Estimates from a network trained on simulations (not first-principles results)

formula & symmetry & theory & direct-transition absorption coefficient α(589 nm) [per μm] \\
\hline
C$_{12}$H$_8$N$_6$ & No. 14 & ML-r2SCAN shifted to the HSE06 gap+SOC & 0.0 \\
AgNaBa2(BO3)2 & C2/m & ML-r2SCAN shifted to the HSE06 gap & 0.0 \\
Er$_2$Rb$_3$I$_9$ & No. 194 & ML-r2SCAN+rVV10 shifted to the HSE06 gap & 0.0 \\
HfAl$_2$Ba$_3$O$_8$ & No. 164 & ML-r2SCAN shifted to the HSE06 gap & 0.0 \\
H$_{28}$C$_{23}$S$_2$N$_4$O$_{10}$ & No. 2 & ML-r2SCAN+rVV10 shifted to the HSE06 gap & 0.0 \\
SrNiVO(PO4)2 & Pnma & ML-r2SCAN+U shifted to the HSE06 gap & 0.0 \\
Bi$_2$Pb$_2$Te$_4$S & No. 164 & ML-r2SCAN+rVV10 shifted to the HSE06 gap & 53.0 \\
ordered K$_{0.5}$Na$_{0.5}$YbSiO$_4$ & No. 15 & ML-r2SCAN shifted to the HSE06 gap & 0.0 \\
Mg2CaCrAs4 & I-4 & ML-r2SCAN+rVV10 shifted to the HSE06 gap & 25.3 \\
HfBa$_5$N$_4$F$_2$ & No. 38 & ML-r2SCAN shifted to the HSE06 gap & 0.8 \\
ordered Sr$_2$NI$_{0.8}$Cl$_{0.2}$ & No. 166 & ML-r2SCAN shifted to the HSE06 gap & 0.0 \\
Ag$_3$GePdF$_9$ & No. 71 & ML-r2SCAN shifted to the HSE06 gap & 0.0 \\